Machine-learning estimates, not calculations

According to surrogate HSE06, a complex of Br on the N site and a C_i interstitial in hexagonal BN (remark: shallow levels aren't counted) has a 0/-1 level relative to the VBM of 4.07 eV. According to estimated HSE06, substitutional Al on the O site paired with one Y atom in place of a host Al atom at nearest-neighbour distance in α-Al2O3 has a binding energy (positive if they attract) (Fermi level at the conduction band's bottom) of 0.44 eV. At the surrogate HSE06 level, the 1NN complex of Si at a site normally held by O with a single Ti atom replacing Sn in rutile SnO2 (remark: shallow levels aren't counted) shows a +1/0 level relative to the VBM of 2.45 eV. At the estimated HSE06 level, the nearest-neighbour configuration of interstitial Mn and the As-on-O substitution in cubic Sc2O3 shows a neutral complex dissociation energy of 2.25 eV. According to estimated HSE06, the Y-on-Hf substitution and one Sn atom in place of a host Hf atom on neighbouring sites in ferroelectric orthorhombic HfO2 (remark: shallow levels aren't counted) has a +1/0 thermodynamic level (from VBM) of 0.49 eV. According to ML-estimated r2SCAN, interstitial Zn atoms in the +1 charge state in diamond has a rate-limiting migration barrier of 0.97 eV. According to ML-predicted HSE06, the nearest-neighbour configuration of As occupying one C site and the Cl_C substitutional defect in 4H-SiC has a fixed-charge binding energy for As_C(+1) + Cl_C(0) → As_C–Cl_C(+1) of -0.07 eV. At the ML-estimated HSE06 level, the Zn_Ga substitutional defect immediately neighbouring Cd occupying one Zn site in InGaZnO4 [P2/m] (an ordered alloy) (remark: shallow levels aren't counted) shows a E(0/-1) − E_VBM of 0.7 eV. At the estimated HSE06 level, C in place of one Zn atom next to Zr substituting for Zn in ZnTe [F-43m] (remark: shallow levels aren't counted) shows a transition level below conduction band (+4/+2) of 2.08 eV. At the surrogate HSE06 level, a Li_i interstitial beside O in place of one Ga atom in β-Ga2O3 shows a binding energy of the 0 complex of 1.68 eV. At the ML-predicted HSE06 level, interstitial Cr adjacent to one Mo atom in place of a host Al atom in wurtzite AlN shows a defect-pair binding energy for Mo_Al(0) + Cr_i(+1) → Mo_Al–Cr_i(+1) of 1.17 eV. According to surrogate HSE06, the first-neighbour pair formed by a single Be atom replacing Si and a single Cu interstitial in alpha-quartz SiO2 has a binding energy with pair and constituents neutral of 7.4 eV. According to estimated HSE06, C on O's site next to interstitial Co in monoclinic ZrO2 has a binding energy (positive if they attract) (C_O(+3) + Co_i(+1) → C_O–Co_i(+4)) of 0.16 eV. At the ML-predicted r2SCAN level, W atom at an interstitial site carrying total charge +6 in litharge-type SnO shows an energy barrier for diffusion (excluding formation) of 1.63 eV. According to ML-predicted HSE06, In substituting for Zr paired with La at a Zr site in HfZrO4 [Pc] (an ordered alloy) has a binding energy (positive if they attract) (Fermi level at the conduction band's bottom) of -0.1 eV. At the ML-predicted HSE06 level, the Nb_Si-Zn_Si pair in HfSiO4 [I41/amd] shows a binding energy (positive if they attract) (Fermi level at the valence band's top) of -0.13 eV. At the estimated HSE06 level, the Au-on-Si substitution paired with the Cr-on-Si substitution at nearest-neighbour distance in diamond cubic Si [Fd-3m] shows an energy lowering upon pairing, Au_Si(-1) + Cr_Si(0) → Au_Si–Cr_Si(-1) of 1.24 eV. According to estimated r2SCAN, mobile interstitial Ru, q = +2 in WSe2 [P63/mmc] (bulk 2H) has a migration barrier of 1.53 eV. According to ML-HSE06, the nearest-neighbour pair of the As_O substitutional defect and an extra H atom between lattice sites in wurtzite ZnO (remark: shallow levels aren't counted) has a (+1/0) level measured from the valence band maximum of 0.9 eV. At the surrogate r2SCAN level, Hf atom at an interstitial site in charge state +4 in Y2O3 (bixbyite) shows a migration barrier of 1.98 eV. At the ML-HSE06 level, a complex of an extra, interstitial C atom and interstitial Co in wurtzite GaN shows a pair binding energy (C_i(0) + Co_i(+1) → C_i–Co_i(+1)) of 1.09 eV. At the estimated HSE06 level, Cd on Ca's site next to La on Ca's site in fluorite CaF2 (remark: shallow levels aren't counted) shows a +2/+1 level relative to the VBM of 0.83 eV. At the ML-estimated HSE06 level, a complex of Zr substituting for Zn and an extra, interstitial Li atom in sphalerite (ZnS) (remark: shallow levels aren't counted) shows a location of ε(+1/0) above the valence band edge of 3.11 eV. According to ML-predicted HSE06, a complex of the Ga monovacancy and interstitial Mn at nearest-neighbour separation in zinc-blende GaP [F-43m] (remark: shallow levels aren't counted) has a thermodynamic +1/0 level above the valence band of 0.06 eV. At the estimated HSE06 level, migration of interstitial Mn in Si2N2O [Cmc21] (orthorhombic, charge 0) shows a migration energy of 0.41 eV.